Estimates, from a fitted model

Columns: ML-estimated compression modulus [GPa]; ML-estimated elastic modulus [GPa]; ML-estimated highest phonon frequency [meV]; ML-estimated thermal conductivity [W m⁻¹ K⁻¹]; ML-estimated formation enthalpy [eV/atom]
CePt2 is 159, 170, 25.7, 10, -1.1
CeN$_{0.9254}$O$_{0.0386}$ is 146, 190, 46.1, 13, -1.8
SbAs2 is 47.0, 74, 26.9, 6.1, -0.05
W2I3 is 20.9, 28, 29.8, 1.4, -0.20
HfSnF is 97, 110, 39.7, 15, -1.7
Rb$_{4}$Ba$_{3}$Se$_{5}$ is 23.4, 30, 17.0, 1.2, -1.8
TeC$_{12}$ is 62, 130, 231, 41, 0.24
DyGdO3 is 147, 190, 76.0, 2.4, -3.8
YZr4N6 is 202, 320, 84.8, 9, -1.9
TiCa(VAs)4 is 103, 150, 40.9, 3.7, -0.76
DyTeH is 74, 120, 94.0, 3.2, -1.3
Ti0.17V0.83 is 146, 110, 35.9, 16, -0.04
LuAl0.6B11.4 is 207, 410, 133, 54, -0.28
In$_{4}$SnSe$_{7}$ is 29.3, 38, 28.7, 0.78, -0.58
B$_{0.75}$Zr$_{0.25}$F$_{3.3}$ is 13.4, 29, 136, 2.9, -3.3
YbZn2Bi2 is 46.0, 50, 20.5, 1.9, -0.41
BaSe$_{1.1}$Cd$_{11.9}$ (Fm$\bar{3}$c) is 48.2, 60, 20.1, 13, -0.25
DyMgO$_{3}$ is 157, 210, 80.4, 5.0, -3.4
InS$_{2}$ is 52, 60, 51.7, 2.4, -0.58
NbSbPd₂O₈ is 180, 190, 99.7, 5.6, -1.5
SbTeBr is 22.9, 29, 23.4, 1.0, -0.33
CeSi$_{3}$B is 108, 170, 82.0, 16, -0.52
Rb$_{2}$SrC$_{2}$O$_{6}$ is 38.8, 44, 176, 1.1, -2.2
Ba$_{8}$Sn$_{7}$ is 29.3, 42, 17.6, 1.0, -0.73